Approximate values from a learned model for real and hypothetical materials (not first-principles results).

When Vac_O^0 in Ba2CuO2Cl (R-3m) (O-rich) is calculated with ML-r²SCAN, the unrelaxed formation energy is 5.3 eV.
We ran ML-r2SCAN+rVV10 on Na2Cd3GeTe3Se2O (Cm) and found that its density is 4.98 g/cm³.